Neural-network predictions for known or invented materials

We ran ML-r²SCAN on La2MnPd3 in Pmm2, orthorhombic and found that its estimated band-gap energy (incl. SOC) is 0.00 eV. When NaBa2InS4 in Cm, monoclinic is calculated with ML-HSE06+D3, the estimated band-gap energy (incl. SOC) is 2.88 eV. We ran ML-HSE on LaMnZr3 in P-1 and found that its estimated band-gap energy (incl. SOC) is 0.02 eV. When CaZrP2 in R-3m is calculated with ML-HSE, the estimated band-gap energy (incl. SOC) is 0.01 eV. When ScCoCuAg2Rh2 in C2/m, monoclinic is calculated with ML-r²SCAN, the estimated band-gap energy (incl. SOC) is 0.00 eV. When Li2InAlSe4 in I-4, tetragonal is calculated with ML-HSE, the estimated band-gap energy (incl. SOC) is 3.07 eV. We ran ML-HSE on C6H4N4O2Zn in P212121, orthorhombic and found that its estimated band-gap energy (incl. SOC) is 4.37 eV. We ran ML-HSE on AuRhSb2 in C2/m, monoclinic and found that its estimated band-gap energy (incl. SOC) is 0.00 eV.